Approximate values from a learned model for possibly hypothetical materials (not simulated directly)

crystal	functional	result
Pnma SrHfO3(010) on P-4m2 AlGaAs2(001) [zincblende (100)], fit 3	ML-r2SCAN+rVV10 with HSE06 band edges	VBO (SrHfO3 − AlGaAs2) -2.39 eV
C2/m Lu2Si2O7(010) on P-4m2 CdZnTe2(100) [zincblende (110)]	ML-r2SCAN+rVV10 with HSE06 band edges	VBO (Lu2Si2O7 − CdZnTe2) -2.59 eV